Task: estimate the ML-r2SCAN+rVV10 result for Cu(001) on RuB2(210) (ruthenium diboride structure) (remark: this method failed a lab check).
Answer: interfacial work of separation 3.23 J/m²

Task: estimate the ML-r2SCAN+rVV10 result for Pt(111) bonded to TiAl-ended Ti$_3$AlN(111) (antiperovskite structure) (remark: this method failed a lab check).
Answer: interfacial work of separation 6.02 J/m²

Q: What does ML-r2SCAN+rVV10 give for Co(0001) bonded to CoSi(110) (FeSi structure) (remark: this method failed a lab check)?
A: The interfacial work of separation is 3.74 J/m².

Task: estimate the ML-r2SCAN+rVV10 result for Pb(001) bonded to N-ended TaN(10$\bar{1}$2) (tungsten carbide structure) (remark: this method failed a lab check).
Answer: interfacial work of separation 0.86 J/m²

Task: estimate the ML-r2SCAN+rVV10 result for Ga(010) bonded to HfSi(210) (FeB structure) (remark: this method failed a lab check).
Answer: interfacial work of separation 2.19 J/m²

Q: What does ML-r2SCAN+rVV10 give for Mg(0001) on Al-ended Ti2AlC(0001) (211 MAX structure) (remark: this method failed a lab check)?
A: The interfacial work of separation is 1.66 J/m².

Q: What does ML-r2SCAN+rVV10 give for Pb(111) bonded to Y$_2$O$_3$(110) (bixbyite structure) (remark: this method failed a lab check)?
A: The interfacial work of separation is 0.67 J/m².

Q: What does ML-r2SCAN+rVV10 give for Pb(111) bonded to V$_2$C(110) (ζ-Fe2N structure) (remark: this method failed a lab check)?
A: The interfacial work of separation is 2.31 J/m².